LaYZr2 (space group P4mm, no. 99) / ML-r2SCAN+rVV10 (remark: without LO-TO splitting) / highest zone-center phonon frequency: 166 cm⁻¹
H6Na3V (space group P21/c, no. 14) / ML-DFT-r2SCAN (remark: without LO-TO splitting) / highest zone-center phonon frequency: 1563 cm⁻¹